According to ML-r2SCAN, Ni₂(Se₂O₅)(SeO₃) (P-3c1, No. 165) has a mean longitudinal polar phonon of 61.6 meV.